crystal; symmetry; theory; remark; result
ZrGa/AlSb(001); -; ML-DFT (r2SCAN); -; interfacial energy 0.5 J/m^2
amorphous Ti66Si34 oxynitride with 23% N; -; ML-r2SCAN+rVV10; a learned potential made the glass; Young's modulus (Y) 125 GPa
Ag6VCl8; Fm-3m; ML-r2SCAN+U and HSE06; -; ion-clamped dielectric constant 3.8
Te53Sb32S15 glass; -; ML-r2SCAN with HSE06's shift; "a learned potential made the glass; this method failed a lab check"; estimated Tauc optical gap 0.7 eV
W2B(001) on a CaTiSiO5(100) substrate; -; ML-r2SCAN+rVV10 with HSE06 band edges; this method failed a lab check; n-type Schottky barrier 0.5 eV
tristrontium magnesium disilicate; P-3m1; ML-hybrid DFT (HSE06); -; ion-clamped dielectric constant 3.0
Y2O3-doped MgO glass (5.3 mol% Y2O3); -; ML-DFT (r2SCAN); a learned potential made the glass; ΔE_f -2.8 eV atom⁻¹
beryllium monoxide(11-20) surface; R3m; ML-DFT (r2SCAN); -; ionization energy 7.5 eV